In8CoAu2 (C2/m, monoclinic); ML-DFT-r2SCAN; plasmonic quality −ε1/ε2 at 633 nm: 0.71
La5Fe4Ag (P4/mmm, tetragonal); ML-DFT-r2SCAN; plasmonic quality −ε1/ε2 at 633 nm: 0.17
Ti2IrPtCu2Al2 (P-4m2, tetragonal); ML-DFT-r2SCAN; plasmonic quality −ε1/ε2 at 633 nm: 0.06
Ba3Pt3Ge (Pmmn, orthorhombic); ML-DFT-r2SCAN; plasmonic quality −ε1/ε2 at 633 nm: 0.03
BaSr5Ge3 (Cmcm, orthorhombic); ML-DFT-r2SCAN; plasmonic quality −ε1/ε2 at 633 nm: 0.00
MgGe2Se4 (R3m, rhombohedral); ML-r2SCAN+rVV10; plasmonic quality −ε1/ε2 at 633 nm: 0.00
Sc4BeGeN2 (P-6m2, hexagonal); ML-DFT-r2SCAN; plasmonic quality −ε1/ε2 at 633 nm: 0.09
Mg2IrGe (Fm-3m, cubic); ML-DFT-r2SCAN; plasmonic quality −ε1/ε2 at 633 nm: 0.38
Sr2Cu15Ge2 (R-3m, rhombohedral); ML-DFT-r2SCAN; plasmonic quality −ε1/ε2 at 633 nm: 0.88
ZnAu8Al6 (R-3); ML-DFT-r2SCAN; plasmonic quality −ε1/ε2 at 633 nm: 0.41
Sc3Ni8Sn (R3m, rhombohedral); ML-DFT-r2SCAN; plasmonic quality −ε1/ε2 at 633 nm: 0.27
Pt3NaGe (Cmcm); ML-DFT-r2SCAN; plasmonic quality −ε1/ε2 at 633 nm: 0.19
Pd7NiSb2 (I4/mmm); ML-DFT-r2SCAN; plasmonic quality −ε1/ε2 at 633 nm: 0.43
Cd2GaSnN (P4/mmm, tetragonal); ML-DFT-r2SCAN; plasmonic quality −ε1/ε2 at 633 nm: 0.22
La4Y2Zn9In3Cu12 (P-4m2, tetragonal); ML-DFT-r2SCAN; plasmonic quality −ε1/ε2 at 633 nm: 0.68
YPd3Sn2 (Cmmm, orthorhombic); ML-DFT-r2SCAN; plasmonic quality −ε1/ε2 at 633 nm: 0.35
ZrNiSi (Pnma, orthorhombic); ML-DFT-r2SCAN; plasmonic quality −ε1/ε2 at 633 nm: 0.00
In8BBi2 (Immm); ML-DFT-r2SCAN; plasmonic quality −ε1/ε2 at 633 nm: 0.92
Sr4Y2Cu9Pt9 (R-3m, rhombohedral); ML-DFT-r2SCAN; plasmonic quality −ε1/ε2 at 633 nm: 0.22
Rh5Mo3 (P-4m2, tetragonal); ML-DFT-r2SCAN; plasmonic quality −ε1/ε2 at 633 nm: 0.24
Ta4V3ZnSiC (I-4, tetragonal); ML-DFT-r2SCAN; plasmonic quality −ε1/ε2 at 633 nm: 0.00
W2Ni6Zn (C2/m, monoclinic); ML-DFT-r2SCAN; plasmonic quality −ε1/ε2 at 633 nm: 0.00
Pd9CuSb2 (P4/mmm, tetragonal); ML-DFT-r2SCAN; plasmonic quality −ε1/ε2 at 633 nm: 0.29
La3Tc6Bi6Ir2Rh6 (P-4m2); ML-DFT-r2SCAN; plasmonic quality −ε1/ε2 at 633 nm: 0.02
Mg3CuIr2Ga3 (P-62m, hexagonal); ML-DFT-r2SCAN; plasmonic quality −ε1/ε2 at 633 nm: 0.71
MgNiPd4Zn2 (P4/mmm, tetragonal); ML-DFT-r2SCAN; plasmonic quality −ε1/ε2 at 633 nm: 0.43
Pd2O4Ag (C2/m, monoclinic); ML-DFT-r2SCAN; plasmonic quality −ε1/ε2 at 633 nm: 0.02
LaPt4Ga2Al (R-3m, rhombohedral); ML-DFT-r2SCAN; plasmonic quality −ε1/ε2 at 633 nm: 0.52
V2TaAg (P4/mmm, tetragonal); ML-DFT-r2SCAN; plasmonic quality −ε1/ε2 at 633 nm: 0.07
NiIrSn2 (P-3m1, trigonal); ML-DFT-r2SCAN; plasmonic quality −ε1/ε2 at 633 nm: 0.44
ordered LaBi2Ga0.5Al1.5 (P-4m2, tetragonal); ML-DFT-r2SCAN; plasmonic quality −ε1/ε2 at 633 nm: 0.10
Y2Pd2Ga (Immm); ML-DFT-r2SCAN; plasmonic quality −ε1/ε2 at 633 nm: 0.50